Rough figures, taken from calculations and perturbed at random

monoclinic hafnium(IV) oxide (P2_1/c, monoclinic), complex of hafnium-site tin and hafnium-site tungsten by approximate hybrid DFT (HSE06) -> transition level above valence band (+1/0) 3.56 eV
c-diindium trioxide, complex of indium-site germanium and oxygen-site nitrogen by approximate hybrid DFT (HSE06) (remark: the host may rearrange around Ge_In–N_O(+5); Ge_In–N_O(+5) may not be converged) -> transition level above valence band (+5/+3) 0.67 eV
zinc-blende GaAs (F-43m), Sn on Ga's site next to a vacancy of As by approximate hybrid DFT (HSE06) (remark: Sn_Ga–v_As can rearrange into a lower defect) -> transition level above valence band (+2/0) 0.72 eV
2H-aluminium nitride, complex of nitrogen-site carbon and aluminum-site scandium by approximate hybrid DFT (HSE06) (remark: C_N–Sc_Al(+4) may not be converged) -> transition level above valence band (+4/+3) -0.22 eV
α-aluminum(III) oxide (R-3c, rhombohedral), complex of aluminum-site calcium and aluminum-site gallium by approximate hybrid DFT (HSE06) (remark: some electrons of Ca_Al–Ga_Al(-3) may be the host's own) -> transition level above valence band (-1/-3) 7.71 eV
diamond cubic elemental silicon, complex of a substitutional selenium dopant and hydrogen at an interstitial site by approximate hybrid DFT (HSE06) -> transition level above valence band (+1/0) 0.65 eV
zincblende SiGe, complex of a silicon vacancy defect and oxygen at an interstitial site, long-range-ordered alloy by approximate hybrid DFT (HSE06) (remark: v_Si–O_i(-1) can rearrange into a lower defect; v_Si–O_i(-2) can rearrange into a lower defect) -> transition level above valence band (-1/-2) 1.41 eV